Properties predicted by machine learning for known or invented materials.

[ML-DFT (r2SCAN)] lanthanum oxychloride (P4/nmm): average linear thermal expansivity at T = 300 K = 15.0 ppm/°C
[ML-r²SCAN, quasi-harmonic to first order] Lu2InSi6Mo2 (P6_3mc): mean linear thermal expansion coefficient at 300 K from r2SCAN = 9.0 ppm/°C
[ML-r²SCAN+rVV10, quasi-harmonic to first order] RbDyZnTe3 (Cmcm): mean linear thermal expansion coefficient at 300 K from r2SCAN = 20.4 ppm/°C
[ML-r²SCAN, quasi-harmonic to first order] HfSnO4 (I4_1/amd): mean linear thermal expansion coefficient at 300 K from r2SCAN = 3.3 ppm/°C
[ML-r²SCAN+rVV10, quasi-harmonic to first order] LiMgGaP2 (Fdd2): mean linear thermal expansion coefficient at 300 K from r2SCAN = 11.4 ppm/°C
[ML-r²SCAN, quasi-harmonic to first order] GdCdB4HO9 (R-3): mean linear thermal expansion coefficient at 300 K from r2SCAN = 4.6 ppm/°C
[ML-r²SCAN, quasi-harmonic to first order] SbAs7P16 (R-3m): mean linear thermal expansion coefficient at 300 K from r2SCAN = 11.5 ppm/°C
[ML-r²SCAN, quasi-harmonic to first order] ScMgNiAs2 (Cmcm): mean linear thermal expansion coefficient at 300 K from r2SCAN = 15.2 ppm/°C
[ML-DFT (r2SCAN)] O3C (P-4m2): average linear thermal expansivity at T = 300 K = 24.7 ppm/°C
[ML-r²SCAN+rVV10, quasi-harmonic to first order] Ti3Ni2Al (Fd-3m): mean linear thermal expansion coefficient at 300 K from r2SCAN = 8.7 ppm/°C
[ML-r²SCAN+rVV10, quasi-harmonic to first order] TlScSiS4 (P21): mean linear thermal expansion coefficient at 300 K from r2SCAN = 16.1 ppm/°C
[ML-r²SCAN, quasi-harmonic to first order] Na4LaEuSc3F18 (R3m): mean linear thermal expansion coefficient at 300 K from r2SCAN = 22.0 ppm/°C
[ML-r²SCAN, quasi-harmonic to first order] KGe3As3 (C2): mean linear thermal expansion coefficient at 300 K from r2SCAN = 15.5 ppm/°C
[ML-r²SCAN, quasi-harmonic to first order] Ni8MoWS7O35 (P-1): mean linear thermal expansion coefficient at 300 K from r2SCAN = 10.8 ppm/°C
[ML-r²SCAN+rVV10, quasi-harmonic to first order] Sc4Bi3Se (Cmmm): mean linear thermal expansion coefficient at 300 K from r2SCAN = 12.5 ppm/°C
[ML-r²SCAN+rVV10, quasi-harmonic to first order] Na4In4SiGeS12 (P1): mean linear thermal expansion coefficient at 300 K from r2SCAN = 15.6 ppm/°C